Neural-network predictions

ML-r2SCAN predicts that the (001) surface of SrSn (Cmcm) has a work function of 3.29 eV. ML-r²SCAN+U predicts that Mg3Fe3Ni9Se16O8 (No. 156) (remark: without LO-TO splitting) has a highest zone-center phonon frequency of 628 cm⁻¹. ML-r²SCAN with HSE06 band edges predicts that the Ga2AsSb(110)–Mg2Cu interface (remark: this method failed a lab check) has an electron barrier of 0.10 eV. an ML model of the study of a defect (r²SCAN, against HSE06's band edges, with one trapped carrier's self-interaction removed) predicts that H_{i} in CaO (No. 225) (remark: further charges may be stable) has a defect's formation energy in mid-gap, under the growth that favours it of 1.73 eV. an ML model of a dielectric-dependent hybrid with spin–orbit coupling predicts that a β-Ga0.5Al1.5O3/β-Al0.5In0.25Ga1.25O3 heterostructure on a (001) β-Al1.25Ga0.75O3 substrate (remark: this method failed a lab check) has a hole barrier from the first layer into the second of -0.42 eV. ML-r²SCAN+rVV10 gives ZnInTe (No. 7) a shear modulus of 17.6 GPa. ML-r²SCAN+rVV10 with HSE06 band edges predicts that Ni5Ge3(100) (C2) on top of Pb(110) (Fm-3m) (remark: this method failed a lab check) has an electron barrier of 0.29 eV. ML-r²SCAN+rVV10 gives a Mg16Se13S3(11-20) slab (No. 194) a surface energy of 0.82 J/m². ML-r2SCAN predicts that LaSm2Co (No. 62) has a shear modulus of 17.5 GPa. ML-r²SCAN with hybrid band edges predicts that Pr2Hf2O7/Ga2AsSb (remark: a learned potential made the glass; this method failed a lab check; 4f levels left out) has an electron barrier of 2.52 eV. ML-r²SCAN+rVV10 predicts that V_{O}^× in N20H20F6O4SbS12 (No. 2) (O-rich conditions) has a formation energy of 1.40 eV. ML-r²SCANh predicts that Ca4In2Ga3Ge2As9 (No. 162) has an electronic permittivity of 11.8. ML-r²SCAN+rVV10 with HSE06 band edges predicts that Td-MoTe2/1L-GeS (remark: this method failed a lab check) has an electron barrier of 1.64 eV. ML-r2SCAN gives a Mg3Ag2Zn(110) slab (No. 122) a surface energy of 0.88 J/m². ML-HSE06 with spin–orbit coupling gives an InAs/In0.25Al0.75As0.5Sb0.5 heterostructure on a (110) InAs substrate (remark: this method failed a lab check) an electron barrier from the first layer into the second of 1.15 eV. ML-r2SCAN predicts that the Ag host with Sr solute at T = 450 K has a free energy of segregation to grain boundaries of -0.97 eV.